Estimates for ideal, clean interfaces

Within ML-r2SCAN+rVV10, a film of cubic YPt3 (100) on monoclinic Ag2SiS3 (001) (remark: this method failed a lab check: work of separation) is found to have a work of separation of 1.61 J m⁻². a film of CrSi2-type NbGe2 (10-10) on fcc Cu (111) was studied in ML-r2SCAN+rVV10, where its work of separation equals 2.57 J m⁻². a film of cubic Ir3Ge7 (100) on orthorhombic LaRh (010) was studied in ML-r2SCAN+rVV10, where its work of separation equals 2.31 J m⁻². a film of body-centered cubic K (100) on rhombohedral NiBr2 (0001) was studied in ML-r2SCAN+rVV10 (remark: this method failed a lab check: work of separation), where its work of separation equals 0.4 J m⁻². Within ML-r2SCAN+rVV10, a film of hexagonal Ti2InN (10-10) on tetragonal BaTe2 (100) (remark: this method failed a lab check: work of separation) is found to have a work of separation of 0.92 J m⁻². Within ML-r2SCAN+rVV10, a film of cubic TbHg (110) on B2 PrHg (100) is found to have a work of separation of 2.4 J m⁻². Within ML-r2SCAN+rVV10, a film of cubic Ba3SnO (100) on rhombohedral ZrCl2 (0001) (remark: this method failed a lab check: work of separation) is found to have a work of separation of 0.63 J m⁻². a film of tetragonal Ta4N5 (100) on bct In (101) was studied in ML-r2SCAN+rVV10, where its work of separation equals 1.62 J m⁻². a film of hexagonal Mg (10-11) on tetragonal GeO2 (110) was studied in ML-r2SCAN+rVV10 (remark: this method failed a lab check: work of separation), where its work of separation equals 1.9 J m⁻². Pm-3m TbMg(100) on Cmcm InPO4(011) was studied in ML-r2SCAN+rVV10 (remark: this method failed a lab check: work of separation), where its work of separation equals 3.82 J m⁻². Ba (110) on a HfO2 (210) (polar orthorhombic hafnia type) substrate was studied in ML-r2SCAN+rVV10 (remark: this method failed a lab check: a work of adhesion's change between two substrates), where its work of separation equals 1.33 J m⁻². Within ML-r2SCAN+rVV10, a film of antiperovskite Ti3AlC (110) on pyrite-type PdAs2 (100) is found to have a work of separation of 3.66 J m⁻². Within ML-r2SCAN+rVV10, a film of cation-ordered rock-salt Li3NbO4 (100) on cubic GaAs (100) is found to have a work of separation of 0.7 J m⁻². a film of cubic YPt3 (100) on trigonal TiSe2 (0001) was studied in ML-r2SCAN+rVV10, where its work of separation equals 1.5 J m⁻². Within ML-r2SCAN+rVV10, a film of tetragonal Ba2HfS4 (001) on tetragonal Ba2OTe (001) is found to have a work of separation of 0.76 J m⁻². a film of CrSi2-type TaGe2 (10-10) on body-centered cubic Li (100) was studied in ML-r2SCAN+rVV10, where its work of separation equals 2.11 J m⁻². Within ML-r2SCAN+rVV10, P63/mmc AlTi4N3(0001) on P63/mmc Tm(0001) is found to have a work of separation of 3.29 J m⁻². Within ML-r2SCAN+rVV10, a film of double perovskite Ca3WO6 (010) on cubic CaF2 (110) is found to have a work of separation of 1.18 J m⁻². Within ML-r2SCAN+rVV10, a film of hexagonal Ti2AlC (0001) on cubic Ge (110) (remark: this method failed a lab check: work of separation) is found to have a work of separation of 3.66 J m⁻². Within ML-r2SCAN+rVV10, a film of body-centered cubic Nb (110) on Cu3Au-type NbIr3 (110) is found to have a work of separation of 5.71 J m⁻². Fm-3m TiN(100) on Fm-3m SnF3(100) was studied in ML-r2SCAN+rVV10 (remark: this method failed a lab check: work of separation), where its work of separation equals 0.99 J m⁻². Within ML-r2SCAN+rVV10, a film of rhombohedral Al2O3 (01-12) on MoSi2-type OsAl2 (001) is found to have a work of separation of 1.42 J m⁻². a film of tetragonal YPO4 (100) on cubic K2PdCl6 (111) was studied in ML-r2SCAN+rVV10, where its work of separation equals 0.6 J m⁻². Within ML-r2SCAN+rVV10, a film of trigonal Pd3P2S8 (0001) on trigonal Er2O2Se (0001) is found to have a work of separation of 0.24 J m⁻².